Output of a DFT surrogate for known or invented materials.

a-Ge0.61Te0.16Se0.16S0.07 by ML-r2SCAN+rVV10 (remark: a learned potential made the glass) => Young's modulus 41.1 GPa
amorphous Si21Ga10Te69 by ML-r2SCAN+rVV10 (remark: a learned potential made the glass) => Young's modulus 18.6 GPa
amorphous Pb50Bi41W9 oxide by ML-r2SCAN+rVV10 (remark: a learned potential made the glass) => Young's modulus 31.0 GPa
Fe0.51Hf0.32Ga0.17 metallic glass by ML-DFT-r2SCAN (remark: a learned potential made the glass; the modulus is about 15% above a fully relaxed glass's) => Young's modulus 112 GPa
a-Se0.45Te0.34Si0.16As0.05 by ML-r2SCAN+rVV10 (remark: a learned potential made the glass) => Young's modulus 14.4 GPa
amorphous Ge23Sb69Te8 by ML-r2SCAN+rVV10 (remark: a learned potential made the glass) => Young's modulus 35.0 GPa
Co0.85Si0.15 metallic glass by ML-DFT-r2SCAN (remark: a learned potential made the glass; the modulus is about 15% above a fully relaxed glass's) => Young's modulus 166 GPa
amorphous hafnium zirconium lanthanum silicon oxynitride (Hf0.69Zr0.18La0.1Si0.03O1.37N0.386) by ML-r2SCAN+rVV10 (remark: a learned potential made the glass) => Young's modulus 142 GPa
a-In0.61Sn0.32Al0.07O1.66 by ML-r2SCAN+rVV10 (remark: a learned potential made the glass) => Young's modulus 116 GPa
Mn0.62Mg0.24B0.14 metallic glass by ML-DFT-r2SCAN (remark: a learned potential made the glass; the modulus is about 15% above a fully relaxed glass's) => Young's modulus 85 GPa
a-Te0.6Ga0.35In0.05 by ML-r2SCAN+rVV10 (remark: a learned potential made the glass) => Young's modulus 29.6 GPa
amorphous Ta56La30Ti14 oxide by ML-r2SCAN+rVV10 (remark: a learned potential made the glass) => Young's modulus 89 GPa
amorphous Ge52Si27Ti21 oxynitride with 32% N by ML-r2SCAN+rVV10 (remark: a learned potential made the glass) => Young's modulus 97 GPa
a-Fe0.46B0.31P0.17C0.06 by ML-DFT-r2SCAN (remark: a learned potential made the glass; the modulus is about 15% above a fully relaxed glass's) => Young's modulus 188 GPa
amorphous hafnium niobium lanthanum barium oxide (Nb/(Hf+Nb+La+Ba) = 0.29, La/(Hf+Nb+La+Ba) = 0.27, Ba/(Hf+Nb+La+Ba) = 0.12) by ML-r2SCAN+rVV10 (remark: a learned potential made the glass) => Young's modulus 84 GPa
a-C-N-Si-B (28 at.% N, 19 at.% Si and 16 at.% B, balance C, 3.048 g/cm3) by ML-r2SCAN+rVV10 (remark: a learned potential made the glass) => Young's modulus 363 GPa
amorphous Ag8Te92 by ML-r2SCAN+rVV10 (remark: a learned potential made the glass) => Young's modulus 23.2 GPa
a-Se0.74B0.15Sb0.11 by ML-r2SCAN+rVV10 (remark: a learned potential made the glass) => Young's modulus 16.3 GPa
amorphous Ti54Hf40Sn6 oxide by ML-r2SCAN+rVV10 (remark: a learned potential made the glass) => Young's modulus 133 GPa
amorphous niobium zirconium oxynitride (Nb0.95Zr0.05O1.451N0.683) by ML-r2SCAN+rVV10 (remark: a learned potential made the glass) => Young's modulus 114 GPa
a-Nb0.43Si0.42Al0.09Ti0.06O2.17 by ML-r2SCAN+rVV10 (remark: a learned potential made the glass) => Young's modulus 63 GPa
amorphous Si50Li33Y17 oxide by ML-r2SCAN+rVV10 (remark: a learned potential made the glass) => Young's modulus 78 GPa
a-Nb0.8Zr0.2O2.4 by ML-r2SCAN+rVV10 (remark: a learned potential made the glass) => Young's modulus 77 GPa
a-Ta0.61In0.21Si0.18O2.2 by ML-r2SCAN+rVV10 (remark: a learned potential made the glass) => Young's modulus 87 GPa
amorphous W83Zr7Hf10 by ML-DFT-r2SCAN (remark: a learned potential made the glass; the modulus is about 15% above a fully relaxed glass's) => Young's modulus 183 GPa
amorphous silicon boron oxynitride (Si0.82B0.18O1.611N0.199) by ML-r2SCAN+rVV10 (remark: a learned potential made the glass) => Young's modulus 70 GPa
a-S0.6Co0.21Te0.1Si0.09 by ML-r2SCAN+rVV10 (remark: a learned potential made the glass) => Young's modulus 27.5 GPa
a-Zr0.66H0.24B0.1 (2.886 g/cm3) by ML-r2SCAN+rVV10 (remark: a learned potential made the glass) => Young's modulus 145 GPa
a-Sn0.72In0.2Hf0.08O1.9 by ML-r2SCAN+rVV10 (remark: a learned potential made the glass) => Young's modulus 127 GPa
a-Se0.72Te0.23Ga0.05 by ML-r2SCAN+rVV10 (remark: a learned potential made the glass) => Young's modulus 15.4 GPa
amorphous Si60N25Mg15 oxide by ML-r2SCAN+rVV10 (remark: a learned potential made the glass) => Young's modulus 69 GPa
a-Y0.73K0.27O1.23 by ML-r2SCAN+rVV10 (remark: a learned potential made the glass) => Young's modulus 74 GPa